According to ML-r²SCAN, Ca2SnGe2 (P4/mbm) has a reflectance (633 nm) of 52 %.
According to ML-r²SCAN, LiCo8Ni23 (P4/mmm) has a reflectance (633 nm) of 68 %.
At the ML-r²SCAN level, TiMnRuGe (F$\bar{4}$3m) shows a reflectance (633 nm) of 52 %.
According to ML-r²SCAN, Ti3Zn (I4/mmm) has a reflectance (633 nm) of 58 %.
According to ML-r²SCAN, PtAu2In4 (C2/m) has a reflectance (633 nm) of 68 %.
At the ML-r²SCAN level, kappa-Hf$_9$Mo$_4$S shows a reflectance (633 nm) of 57 %.
According to ML-r²SCAN, Sr$_2$HfPt$_4$Zn$_3$ (P$\bar{4}$m2) has a reflectance (633 nm) of 58 %.
At the ML-r²SCAN level, YMgTa$_2$ (P4mm) shows a reflectance (633 nm) of 57 %.
According to ML-r²SCAN, Nb$_2$Al$_4$Zn$_3$ (P$\bar{3}$m1) has a reflectance (633 nm) of 49 %.
According to ML-r²SCAN, SrGaPdGe2 (I-4m2) has a reflectance (633 nm) of 53 %.
According to ML-r²SCAN, ordered Ba$_{0.5}$Sr$_{0.5}$RhN (P$\bar{4}$m2) has a reflectance (633 nm) of 48 %.
At the ML-r²SCAN level, ThCr2Si2-type NdCo₂P₂ shows a reflectance (633 nm) of 47 %.
According to ML-r²SCAN, BaPtIrIn (R3m) has a reflectance (633 nm) of 47 %.
At the ML-r²SCAN level, Sr$_6$YMg$_5$ (Cmmm) shows a reflectance (633 nm) of 57 %.
At the ML-r²SCAN level, MgGa12Ni2Rh (R-3m) shows a reflectance (633 nm) of 68 %.
According to ML-r²SCAN, Y$_2$TiMnSi$_2$ (P$\bar{4}$m2) has a reflectance (633 nm) of 47 %.
At the ML-r²SCAN level, Zr$_2$TiNi$_3$Pt$_6$ (Pmm2) shows a reflectance (633 nm) of 57 %.
According to ML-r²SCAN, Mg$_{12}$Cu$_2$Ni$_2$Ag$_9$Ge$_7$ (I4/mmm) has a reflectance (633 nm) of 58 %.
At the ML-r²SCAN level, Ca$_3$Hf$_2$NbMoN$_8$ (C2/m) shows a reflectance (633 nm) of 28 %.
According to ML-r²SCAN, Cr2RuTaAl4 (Aem2) has a reflectance (633 nm) of 53 %.
At the ML-r²SCAN level, Sc$_2$GeAl (P4/mmm) shows a reflectance (633 nm) of 52 %.
According to ML-r²SCAN+rVV10, Sr$_3$O$_2$ (I4$_1$md) has a reflectance (633 nm) of 26 %.
According to ML-r²SCAN, AcTi$_2$Si$_4$ (Immm) has a reflectance (633 nm) of 51 %.
At the ML-r²SCAN level, ScTiFeRu (F$\bar{4}$3m) shows a reflectance (633 nm) of 54 %.
According to ML-r²SCAN, Zn$_4$Al$_2$Y (P$\bar{1}$) has a reflectance (633 nm) of 63 %.
According to ML-r²SCAN, La$_8$Ni$_2$Ru (C2/m) has a reflectance (633 nm) of 60 %.
According to ML-r²SCAN, Ti4Ir3Al (R-3m) has a reflectance (633 nm) of 53 %.
At the ML-r²SCAN level, AgIr5 (Cmmm) shows a reflectance (633 nm) of 76 %.
According to ML-r²SCAN, Y$_2$MgNi$_3$ (P4/mmm) has a reflectance (633 nm) of 55 %.
According to ML-r²SCAN+rVV10, TiBi4Sb2TeO6 (P-62m) has a reflectance (633 nm) of 45 %.
At the ML-r²SCAN level, Sc$_3$IrPd$_2$Ge$_3$ (P$\bar{6}$2m) shows a reflectance (633 nm) of 46 %.
At the ML-r²SCAN level, La$_2$MgGe$_2$ (P4/mbm) shows a reflectance (633 nm) of 49 %.